Within ML-r2SCAN on a learned potential's paths, Vac$_\text{Cd}$ migration in CdP$_{2}$ (cadmium diphosphide) (#14) (ion charge: 2, path: the easiest) is found to have an E$_{m}$ of 0.88 eV.
Within ML-r2SCAN, Al$_{21}$Au$_{21}$BaY$_{7}$Zn (#189) is found to have a predicted band gap of 0.00 eV.
Within ML-r2SCAN, ordered Mg$_{2}$BaHf$_{2.5}$Ti$_{0.5}$O$_{9}$ (#38) is found to have a static dielectric constant ε$_{0}$ of 22.7.
Within ML-r2SCAN, the tantalum/boron phosphide (110) metal-semiconductor junction is found to have an interfacial energy of 0.64 J m⁻².
Within ML-PBEsol, AsSc$_{4}$Se$_{3}$ (#65) is found to have a bulk modulus B$_{0}$ of 90 GPa.
Within an ML model of a learned potential, amorphous Ta41Si31Mg28 oxide is found to have a mass density ρ$_{m}$ of 4.93 g/cm³.
melt-quenched amorphous Ni–Si (60 at.% Ni and 40 at.% Si) was studied in ML-r2SCAN (remark: a learned potential made the glass), where its E$_{form}$ equals -0.41 eV/atom.
Within ML-r2SCAN+rVV10, amorphous In53Cr47 oxide (remark: a learned potential made the glass) is found to have a material density of 5.62 g/cm³.